Estimated by a model fitted to DFT

iridium oxide (110) covered by HoTl (111) by estimated r2SCAN+rVV10 -> work of separation 4.5 J/m²
zirconium disilicide (001) covered by LaCu2 (10-10) by estimated r2SCAN+rVV10 -> work of separation 3.2 J/m²